Estimated by a model fitted to DFT

Compound, Functional, Remark, Work of separation [J/m²]
PrSF(001) deposited on cubic PbTiO3(100), estimated r2SCAN+rVV10, -, 1.2
KAs(001) deposited on SnF4(001), estimated r2SCAN+rVV10, -, 0.9
P63/mmc Ti2AlC(0001) on Fm-3m Rb2O(111), estimated r2SCAN+rVV10, this method failed a lab check: work of separation, 0.4
Ir(001) on a Zr-ended CaZrO3(010) substrate, estimated r2SCAN+rVV10, this method failed a lab check: a work of adhesion's change between two substrates, 1.8
P213 RhSi(111) on P63/mmc MoS2(0001), estimated r2SCAN+rVV10, this method failed a lab check: work of separation, 1.3
P63/mmc Ti(10-11) on C2/c Ta2O5(110), estimated r2SCAN+rVV10, this method failed a lab check: work of separation, 3.1
ThNi2(10-11) deposited on LaMg(100), estimated r2SCAN+rVV10, -, 2.2
Rh(100) deposited on Mo(111), estimated r2SCAN+rVV10, -, 5.1
Pm-3m YPd3(111) on R-3m PdCoO2(0001), estimated r2SCAN+rVV10, -, 4.3
Sr(111) on a NaTaO3(120) substrate, estimated r2SCAN+rVV10, this method failed a lab check: a work of adhesion's change between two substrates, 1.1
Rh(001) on a rutile-structured TiO2(101) substrate, estimated r2SCAN+rVV10, this method failed a lab check: a work of adhesion's change between two substrates, 1.9
Pnma La2TiO5(001) on Fm-3m Li2Te(111), estimated r2SCAN+rVV10, -, 1
Ir(100) deposited on CdGeAs2(100), estimated r2SCAN+rVV10, this method failed a lab check: work of separation, 3.5
Li(110) deposited on LiTaO3(11-20), estimated r2SCAN+rVV10, this method failed a lab check: work of separation, 1.7
Pbca PdS2(001) on Pm-3m KMgF3(100), estimated r2SCAN+rVV10, -, 0.5
AlB2-type YSi2(10-10) deposited on ZrPtGe(001), estimated r2SCAN+rVV10, -, 3
R-3 La4Ti3O12(01-12) on Ibam SiS2(100), estimated r2SCAN+rVV10, -, 0.2
rhombohedral BaTiO3(11-20) deposited on Sc2Te3(001), estimated r2SCAN+rVV10, -, 1.2
CrI3(0001) deposited on TiS2(0001), estimated r2SCAN+rVV10, -, 0.3
AlB2(10-11) deposited on MgPd(111), estimated r2SCAN+rVV10, -, 2.5
CoSi2(110) deposited on Fe(100), estimated r2SCAN+rVV10, -, 4.2
Ag(111) deposited on Sc5Ge3(0001), estimated r2SCAN+rVV10, -, 2.2
TaN(10-10) [P-6m2] deposited on CaGa4O7(100), estimated r2SCAN+rVV10, this method failed a lab check: work of separation, 1.7
MoC(10-10) deposited on Hf(0001), estimated r2SCAN+rVV10, -, 6.1
P4/mmm CoPt(100) on Pnma BaCu2S2(100), estimated r2SCAN+rVV10, this method failed a lab check: work of separation, 2.7
P213 CoSi(100) on C2/m Ni3Sn4(001), estimated r2SCAN+rVV10, -, 2.4
CrO2(100) deposited on TiO2(110) [P42/mnm], estimated r2SCAN+rVV10, this method failed a lab check: work of separation, 1.1
wurtzite CuI(10-10) deposited on WS2(0001), estimated r2SCAN+rVV10, -, 0.2
P63/mmc MoSe2(0001) on P212121 BaSiO3(001), estimated r2SCAN+rVV10, -, 0.3
Fm-3m TiN(100) on Cmc21 Ag2GeS3(110), estimated r2SCAN+rVV10, this method failed a lab check: work of separation, 1.2
Cu2ZnSiS4(010) deposited on CsCuO(110), estimated r2SCAN+rVV10, -, 0.3
CdBr2(0001) [4H polytype] deposited on ZrSiO4(100), estimated r2SCAN+rVV10, -, 0.2